# Approximate values from a learned model for possibly hypothetical materials

formula	theory	remark	electron barrier from the first layer into the second layer [eV]
Sr₀.₅Pb₀.₅HfO₃/BaSn₀.₅Ge₀.₅O₃ heterostructure on a (001) BaHf₀.₇₅Sn₀.₂₅O₃ substrate	an ML model of a dielectric-dependent hybrid + spin-orbit coupling	this method failed a lab check	-3.37
lead hafnate/potassium tantalate heterostructure on a (001) La₀.₅Bi₀.₅Al₀.₅Sc₀.₅O₃ substrate	an ML model of a dielectric-dependent hybrid + spin-orbit coupling	this method failed a lab check	-0.36
β-Al1.5Ga0.5O3/β-Al1.25In0.5Ga0.25O3 on β-In0.5Ga1.5O3(010)	an ML model of a dielectric-dependent hybrid + spin-orbit coupling	this method failed a lab check	-0.83
KTa₀.₂₅Nb₀.₇₅O₃/Ba₀.₅Ca₀.₅Hf₀.₇₅Ge₀.₂₅O₃ heterostructure on a (001) PrScO₃ substrate	an ML model of a dielectric-dependent hybrid + spin-orbit coupling	this method failed a lab check	2.91
potassium tantalate/barium stannate heterostructure on a (001) KNbO₃ substrate	an ML model of a dielectric-dependent hybrid + spin-orbit coupling	this method failed a lab check	-0.42
β-Al₁.₂₅In₀.₅Ga₀.₂₅O₃/β-AlIn₀.₂₅Ga₀.₇₅O₃ heterostructure on a (010) β-Ga₂O₃ substrate	an ML model of a dielectric-dependent hybrid + spin-orbit coupling	this method failed a lab check	0.23
PbHfO3/CaSnO3 on AgTaO3(001)	an ML model of a dielectric-dependent hybrid + spin-orbit coupling	this method failed a lab check	0.30
La0.5Y0.5Sc0.25In0.75O3/Ba0.5Sr0.5Zr0.75Sn0.25O3 on Ca0.5Pb0.5HfO3(001)	an ML model of a dielectric-dependent hybrid + spin-orbit coupling	this method failed a lab check	-0.05